Machine-learning estimates, not calculations

film of AuSn(10-10) on MoN(10-10) by estimated r²SCAN+rVV10 → work of separation 1.57 J/m²
film of bcc W(100) on Sr3BiN(110) by estimated r²SCAN+rVV10 (remark: this method failed a lab check: work of separation) → work of separation 1.15 J/m²